Approximate values from a learned model:

According to ML-hybrid DFT (HSE06), a missing arsenic atom (v<sub>As</sub>) in TiCoAs in No. 216 (remark: further charges may be stable) has a transition level above valence band (+1/0) of 0.89 eV.
According to ML-hybrid DFT (HSE06), fluorine at the oxygen position (F<sub>O</sub>) in tetragonal dizinc titanate (remark: further charges may be stable) has a transition level above valence band (+1/0) of 3.58 eV.
According to ML-hybrid DFT (HSE06), Zr on In's site in InAs in P63mc (remark: further charges may be stable) has a transition level above valence band (+1/0) of 0.45 eV.
According to ML-r²SCAN with HSE06 band edges, the tellurium self-interstitial (Te<sub>i</sub>) in AgBTe<sub>2</sub> in No. 122 (remark: further charges may be stable) has a transition level above valence band (+1/0) of 0.26 eV.